FFeO4Se [R3, #146] by ML-DFT-HSE06 → clamped-ion dielectric permittivity ε(∞) 3.3
Sr2AuSb [Fm-3m] by ML-DFT-HSE06 → clamped-ion dielectric permittivity ε(∞) 19